Surrogate-model predictions

With ML-predicted r2SCAN+rVV10, we obtain for the indium(110)/tantalum diantimonide (10-1) interface a separation work of 1.25 J/m2.
Calculations on the potassium tetrachloroplatinate (111)/tin dioxide (100) interface with ML-predicted r2SCAN+rVV10 yield a separation work of 0.52 J/m2.
Calculations on the Co2MnSi(110)/NbRh3(110) interface with ML-predicted r2SCAN+rVV10 yield a separation work of 4.38 J/m2.
With ML-predicted r2SCAN+rVV10, we obtain for the tetragonal yttrium disilicide (001)/BaNb4O6(100) interface a separation work of 2.16 J/m2.
With ML-predicted r2SCAN+rVV10, we obtain for the hexagonal boron nitride (0001)/scandium disilicate (110) interface a separation work of 0.31 J/m2.
With ML-predicted r2SCAN+rVV10, we obtain for the Co2MnGe(110)/strontium bismuth tantalate (100) interface (remark: this method failed a lab check: work of separation) a separation work of 1.74 J/m2.
Calculations on the ditantalum boride (101)/calcium(100) interface with ML-predicted r2SCAN+rVV10 yield a separation work of 2.3 J/m2.
With ML-predicted r2SCAN+rVV10, we obtain for P63/mmc V2GaC(0001) on P-6m2 MoC(10-11) a separation work of 4.89 J/m2.
Calculations on the tin(IV) fluoride (001)/zinc oxide (10-10) interface with ML-predicted r2SCAN+rVV10 yield a separation work of 0.34 J/m2.
Calculations on Pm-3m HfRu(110) on I4/m Zr5Te4(110) with ML-predicted r2SCAN+rVV10 yield a separation work of 1.99 J/m2.
With ML-predicted r2SCAN+rVV10, we obtain for indium(101)/Ta-terminated tungsten carbide-structured tantalum nitride (10−11) (remark: this method has passed no lab check, and failed one on pairs that react) an ideal work of separation (W_sep) of 2.84 J/m2.
Calculations on P4/nmm PaAs2(001) on I-42d CdSnP2(100) with ML-predicted r2SCAN+rVV10 (remark: this method failed a lab check: work of separation) yield a separation work of 1.09 J/m2.
Calculations on the platinum silicide (011)/YAg(111) interface with ML-predicted r2SCAN+rVV10 yield a separation work of 2.96 J/m2.
Calculations on Fe(110) on CoO-ended PtCoO2(01−11) (delafossite structure) with ML-predicted r2SCAN+rVV10 (remark: this method has passed no lab check, and failed one on pairs that react) yield an ideal work of separation (W_sep) of 3.23 J/m2.
Calculations on the BaHfN2(001)/zinc rhodium oxide (100) interface with ML-predicted r2SCAN+rVV10 yield a separation work of 2.58 J/m2.
With ML-predicted r2SCAN+rVV10, we obtain for the tin(101)/ScNi2(100) interface a separation work of 2.87 J/m2.
Calculations on the platinum digermanide (010)/CuAu(001) interface with ML-predicted r2SCAN+rVV10 yield a separation work of 2.74 J/m2.
Calculations on the bismuth oxybromide (001)/strontium metaantimonate (10-12) interface with ML-predicted r2SCAN+rVV10 yield a separation work of 0.31 J/m2.
With ML-predicted r2SCAN+rVV10, we obtain for lead(001)/dititanium nitride (101) (remark: this method has passed no lab check, and failed one on pairs that react) an ideal work of separation (W_sep) of 1.83 J/m2.
Calculations on the hexagonal molybdenum disulfide (0001)/lead(II) oxide (100) interface with ML-predicted r2SCAN+rVV10 yield a separation work of 0.3 J/m2.
With ML-predicted r2SCAN+rVV10, we obtain for I-42d MgSiAs2(101) on P63/mmc InGaO3(11-20) a separation work of 1.39 J/m2.
With ML-predicted r2SCAN+rVV10, we obtain for P-6m2 TaN(11-20) on Pm-3m TmAu(111) a separation work of 3.21 J/m2.
With ML-predicted r2SCAN+rVV10, we obtain for zirconium(0001)/molybdenum diboride (10−14) (remark: this method has passed no lab check, and failed one on pairs that react) an ideal work of separation (W_sep) of 4.7 J/m2.
Calculations on the potassium magnesium fluoride (100)/SrP(10-10) interface with ML-predicted r2SCAN+rVV10 yield a separation work of 0.82 J/m2.
With ML-predicted r2SCAN+rVV10, we obtain for P-3m1 Ag2F(01-11) on R-3m Y2C(0001) a separation work of 3.88 J/m2.
With ML-predicted r2SCAN+rVV10, we obtain for I4/mcm Zr2Ni(211) on R-3m RbDyS2(0001) (remark: this method failed a lab check: work of separation) a separation work of 0.31 J/m2.
Calculations on the Hf5Ge3(10-10)/lanthanum disilicate (011) interface with ML-predicted r2SCAN+rVV10 (remark: this method failed a lab check: work of separation) yield a separation work of 1.59 J/m2.
Calculations on the Ta3Al2C(100)/MgAg(100) interface with ML-predicted r2SCAN+rVV10 yield a separation work of 2.63 J/m2.
Calculations on the Mo3Al2C(100)/lanthanum tristannide (100) interface with ML-predicted r2SCAN+rVV10 yield a separation work of 2.74 J/m2.
With ML-predicted r2SCAN+rVV10, we obtain for the Pt2Si3(0001)/Co2FeAl(111) interface a separation work of 4.93 J/m2.
With ML-predicted r2SCAN+rVV10, we obtain for the xenon tetrafluoride (10-2)/rhombohedral molybdenum disulfide (0001) interface a separation work of 0.17 J/m2.
Calculations on the titanium(10-10)/strontium nitride iodide (10-14) interface with ML-predicted r2SCAN+rVV10 (remark: this method failed a lab check: work of separation) yield a separation work of 1.83 J/m2.